Output of a DFT surrogate for known or invented materials (not calculations)

Within ML-r2SCAN+rVV10, the rock salt-structured VC(001)/Cu(001) interface (remark: this method failed a lab check) is found to have a work of separation of 2.47 J/m².
a crystalline PdW gate electrode on amorphous Al₂O₃, interfacial oxygen 4.5 nm⁻² was studied in ML-r2SCAN meta-GGA (remark: a learned potential made the glass; this method failed a lab check), where its effective work function equals 5.00 eV.
Cr on Sb's site in Bi3SbO7 (space group P-1) was studied in ML-HSE06 hybrid DFT (remark: further charges may be stable), where its transition level above valence band (0/-1) equals 0.80 eV.
Li interstitial migration in orthorhombic Li₃SbS₄ (space group Pmn2₁) (ion charge: 1, path: the easiest) was studied in ML-r2SCAN on a learned potential's paths, where its migration barrier equals 0.38 eV.
Within ML-r2SCAN+U, a neutral Pb-site vacancy (V_Pb) in rhombohedral PbTi₃(P₂O₇)₄ (space group R3) (lead-rich environment) is found to have a formation energy of 8.66 eV.
Within ML-r2SCAN+rVV10 with HSE06 band edges, S-site P (P_S) in monoclinic TaS₄ (space group C2/c) (at the chemical potential limit most favorable to the defect) (remark: further charges may be stable) is found to have a formation energy with Fermi level in mid gap of 1.96 eV.
Within ML-HSE06 hybrid DFT, amorphous Ge43Si19S38 (remark: a learned potential made the glass) is found to have a predicted gap without tail states of 1.88 eV.
Within ML-r2SCAN meta-GGA, monoclinic BaBe₂P₂ (space group C2/c) (evaluated at temperature T = 300 K) is found to have an isotopically pure lattice thermal conductivity of 6.5 W/(m K).
KTa0.5Sb0.5O3/KTaO3 on LSAT(001) was studied in an ML model of a dielectric-dependent hybrid with spin–orbit coupling (remark: this method failed a lab check), where its electron barrier from the first layer into the second equals -1.36 eV.
Within ML-r2SCAN meta-GGA, rhombohedral La₄Ru₂Zn (space group R3̄m) is found to have a formation energy of -0.26 eV/atom.
Within ML-r2SCAN meta-GGA, a neutral P-site vacancy (V_P) in tetragonal GaBP₂ (space group P4̄m2) (phosphorus-rich environment) is found to have a formation energy of 3.72 eV.
hexagonal SrMg₃Au₂ (space group P6/mmm) was studied in ML-r2SCAN meta-GGA, where its formation energy equals -0.56 eV/atom.